# Approximate values from a learned model for possibly hypothetical materials (not first-principles results)

According to ML-r2SCAN, ZrOs$_2$ deposited on GaAs(001) has a specific interfacial energy of 0.60 J/m2.
At the ML-r2SCAN level, AsBNb$_2$ in P6$_3$/mmc shows a shear modulus μ of 135 GPa.
According to ML-r²SCAN with HSE06 band edges, CoSn$_2$ deposited on 3C-SiC(110) (remark: this method failed a lab check) has an electron Schottky barrier of 0.64 eV.
At the ML-r²SCAN+rVV10 with HSE06 band edges level, a NbS$_2$ contact to ZrS$_2$ monolayer (remark: this method failed a lab check) shows an electron Schottky barrier of 1.13 eV.
According to ML-r²SCAN+rVV10, C$_8$H$_{20}$N$_2$O$_2$S in C2/c has a shear modulus μ of 5.6 GPa.
At the ML-r²SCAN with HSE06 band edges level, the Cu$_{\mathrm{i}}$ defect in monoclinic strontium metaniobate (remark: further charges may be stable) shows a (0/+1) level relative to the valence band maximum of 4.07 eV.
According to ML-r²SCAN+rVV10, MgPtSnTe$_3$ in Cmcm has a plasma frequency of 2.52 eV.
At the ML-r²SCAN+rVV10 level, Cl$_{43}$Ge$_7$InK$_{14}$Pb$_7$ in P-1 shows an effective mass of a hole (m*$_h$) of 0.97 m_0.
According to ML-r2SCAN, K$_4$O$_{16}$ThW$_4$ in C2/c has a predicted electronic band gap of 4.41 eV.
At the ML-r²SCAN+rVV10 level, AgInMgS$_3$(130) in Cm shows an E$_{surf}$ of 0.66 J/m2.
According to ML-r²SCAN+rVV10, BaLuScSn$_2$Te in Pmmn has a B$_0$ of 51.3 GPa.
At the ML-r²SCAN with HSE06 band edges level, Al on Sn's site in ZnSnF6 in R-3 (remark: further charges may be stable) shows a (−1/0) level relative to the valence band maximum of 2.60 eV.
According to ML-r²SCAN+U, MoO$_6$Te in R-3 has a shear modulus μ of 101 GPa.
At the ML-r²SCAN+rVV10 level, Br$_7$Cl$_4$Cs$_2$Gd$_2$In in P4$_2$/mmc shows an E$_{form}$ of -2.04 eV atom⁻¹.
At the ML-DD-RSH-CAM level, the Vac$_{\mathrm{O}}$ defect in niobium pentoxide in P2$_1$/m (remark: further charges may be stable) shows a (0/+1) level relative to the valence band maximum of 4.59 eV.
According to ML-HSE06, O$_4$PtSe(11-1) in C2/c (from the bulk band edges) has an ionization potential (IP) of 7.85 eV.